Estimates from a network trained on simulations for possibly hypothetical materials (not simulated directly):

Formula	Symmetry	Case	Theory	Remark	Result
C₆H₁₆Br₄Rb₂N₂	P2₁/c	-	ML-r2SCAN+rVV10	-	vibrational contribution to the free energy at 298 K 169 meV/atom
NiGeTeS	R3m	-	ML-r2SCAN+rVV10	-	ZPVE 33 meV/atom
Ba₂PtCu₆Bi	C2/m	-	ML-DFT-r2SCAN	-	resistivity–mean free path product (ρλ) 31 ×10⁻¹⁶ Ω m²
YTiSnC	P6₃mc	-	ML-DFT-r2SCAN	-	width of the hyperbolic frequency range 0.00 eV
BaAgCuSiTe₄	R3	-	ML-r2SCAN shifted to the HSE06 gap	-	ideal solar cell efficiency for a 0.5 μm thick absorber with direct absorption only 23 %
LuGa₃O₆	Cm	-	ML-DFT-r2SCAN	-	longitudinal piezoelectric e constant maximised over direction 2.1 C/m²
FeNiPd₂	I4̄m2	-	ML-DFT-r2SCAN	-	absolute spin polarisation at the Fermi level 68 %
Hf3SbS8	R-3m	-	ML-r2SCAN+rVV10	-	intensity reflection coefficient at 450 nm 29 %
CsBiMgTe3	P21/m	-	ML-r2SCAN shifted to the HSE06 gap with spin–orbit coupling	-	589 nm birefringence 0.9
Tm₄Br₃ClO₄	P4/nmm	at 300 K	ML-r2SCAN+rVV10	-	κ_L at 100 nm grain size 3.3 W/m-K
KMg₄MnVS₈O₈	R3	-	ML-r2SCAN+U	-	highest magnetic moment on any atom 4 μ_B
OFeN2H5F4	Pna21	-	ML-DFT-r2SCAN	-	C12 28 GPa
Ga3AlN4	I-42m	interstitial Ga, in the growth that favours it most	ML-r2SCAN with HSE06 band edges	further charges may be stable	formation energy (charge +2, Fermi level at VBM) 3.2 eV
Ca₂Ti₂PAu₂Se	P3m1	-	ML-DFT-r2SCAN	-	product of resistivity and electron mean free path along the least favourable axis 113 ×10⁻¹⁶ Ω m²
BaAlSnH	P3m1	-	ML-DFT-r2SCAN	-	polaron effective mass m*_p (electron) 0.27 m₀
CeAg₂Br₃Cl₃	C2/m	-	ML-r2SCAN+rVV10	-	energy offset between the first and second valence bands 0.05 eV